crystal, space group, case, method, change of the net moment by a vacancy [μB]
Rb3Ti3P7S25, "P6_3, hexagonal", neutral sulfur monovacancy, ML-r2SCAN+rVV10, 0.001